Neural-network predictions for materials that may not exist:

ML-r²SCAN run on MnCu₆Ge (space group I4̄m2, no. 119) finished: C12 = 101 GPa
ML-r2SCAN+rVV10 shifted to the HSE06 gap run on KSbB₂Se₆ (space group P2₁, no. 4) finished: birefringence at 589 nm = 0.50
ML-r²SCAN run on Hf₈Ga₂CoP₄Pd (space group P3m1, no. 156) finished: ρλ product along the least favorable axis = 63 ×10⁻¹⁶ Ω m²
ML-r2SCAN+rVV10 run on GaGeAsTe (space group R3m, no. 160) finished: mean sound speed = 2.19 km/s
ML-r²SCAN run on CuPtRhS₄ (space group Imma, no. 74), 300 K finished: frequency below which phonons contribute 50% of κL = 54.2 cm⁻¹
ML-r2SCAN+rVV10 run on Ag₁₂Sn₃GeTe₆S₂ (space group P6₃/mmc, no. 194) finished: real permittivity ε′ at 633 nm = 9.1
ML-r2SCAN+U run on FeMoO₃ (space group R3c, no. 161) finished: Poisson's ratio ν = 0.335
ML-HSE06 run on Ca₂Mg₂CeSe₃O₁₂ (space group Ibca, no. 73) finished: predicted smallest direct band-gap energy Eg,dir = 2.72 eV
ML-r²SCAN run on AuNi₃Al₂ (space group P4/mmm, no. 123) finished: C13 = 163 GPa
ML-r²SCAN run on Li₂Zn₂PS₆ (space group Cc, no. 9) finished: magnitude of dh = 1.93 pC/N
ML-r2SCAN+rVV10 shifted to the HSE06 gap run on NpSi₃GeCl₁₃ (space group P1, no. 1) finished: birefringence in the long-wavelength limit = 0.031
ML-HSE06 run on Sn₃Mo(PO₄)₆ (space group R3, no. 146) finished: double refraction = 0.020